Within ML-r2SCAN+rVV10, monolayer SnS on Pb(111) is found to have a work of adhesion W_adh for rigid separation of 0.47 J/m².
Nb on W's site in Zr2WO7 (P1) was studied in ML-HSE06 (remark: further charges may be stable), where its ε(−1/0) − E_v equals 0.84 eV.
Within ML-r2SCAN+U, MgMn7O12 (Im-3) (remark: without LO-TO splitting) is found to have a highest Γ-point phonon frequency of 599 cm-1.
Within ML-HSE06, NaPN3 (P1) is found to have a high-frequency relative permittivity of 3.24.
Within ML-r²SCAN, Fr2Si4O9 (P63/m) is found to have a formation energy per atom of -2.83 eV per atom.
amorphous Si92Zr8 oxynitride with 6% N was studied in ML-r2SCAN+rVV10 (remark: a learned potential made the glass), where its energy of formation ΔE_f equals -2.87 eV per atom.
amorphous SiO2-SrO (molar ratio 78:22) was studied in ML-r2SCAN+rVV10 (remark: a learned potential made the glass), where its energy of formation ΔE_f equals -3.07 eV per atom.
Within ML-r2SCAN+rVV10, NiNbSi(112) (Pnma) is found to have a specific surface energy of 2.69 J/m².
Within ML-r2SCAN+rVV10, ZnK2Ge2Se6 (I4/mcm) is found to have an effective hole mass of 1.30 m₀.
La5Si2 (C2/c) was studied in ML-r²SCAN, where its bare plasma frequency ω_pl equals 1.67 eV.
Within ML-r²SCAN, Ca3B2As4 (C2/c) is found to have a CBM effective mass of 0.78 m₀.
Within ML-DD-RSH-CAM, Br on Se's site in AgZnGaSe3 (Cm) (remark: further charges may be stable) is found to have an ε(−1/0) − E_v of 1.71 eV.